Rough figures, taken from calculations and perturbed at random.

With exchange and correlation described by approximate hybrid DFT (HSE06), the conduction band offset (AlAs less GaAs) for the AlAs-on-GaAs(001) heterointerface is 0.25 eV.
Going by approximate DFT (r2SCAN), the conduction band offset (Si less Si0.75Ge0.25) for the interface of Si on Si0.75Ge0.25(001) (remark: the alloy is an ordered stand-in) should be about 0.00 eV.
For a system consisting of the interface of In0.5Ga0.5P on GaAs(001), the approximate hybrid DFT (HSE06) conduction band offset (In0.5Ga0.5P less GaAs) is 0.24 eV.
The short answer is that the approximate DFT (r2SCAN) conduction band offset (Si less Si0.75Ge0.25) for the interface of Si on Si0.75Ge0.25(001) (remark: the alloy is an ordered stand-in) is -0.18 eV.
The approximate hybrid DFT (HSE06) functional places the conduction band offset (Ge less Si) for the Ge/Si(110) heterojunction at about -0.12 eV.
At the approximate DFT (r2SCAN) level, the conduction band offset (Ge less Si) for the Ge/Si(001) heterojunction is about 0.4 eV.
Based on approximate hybrid DFT (HSE06), the conduction band offset (Si0.5Ge0.5 less Si) for the Si0.5Ge0.5/Si(110) interface (remark: the alloy is an ordered stand-in) is estimated at 0.03 eV.
